Predictions of a model fitted to DFT for known or invented materials (not simulated directly)

| Formula | Space group | Method | Remark | Result |
|---|---|---|---|---|
| CaTiO3/CaSnO3 heterojunction, coherently strained to (001)-oriented PbTiO3 | - | an ML model of a dielectric-dependent hybrid + spin-orbit coupling | this method failed a lab check | valence band offset ΔE_v (positive if lower in CaSnO3) 0.90 eV |
| triclinic Cr2CoNiTe12Mo2 | P1 | ML-r2SCAN+rVV10 | - | plasma energy ħω_p 1.37 eV |
| MgGeO3 (11-1) with a hexagonal NbN (10-10) overlayer, fit 3 | - | ML-r2SCAN+rVV10 | this method failed a lab check | ideal work of separation 0.85 J/m^2 |
| trigonal CaGe4Se9 | P321 | ML-DFT-r2SCAN | - | total (electronic + ionic) dielectric constant 12.5 |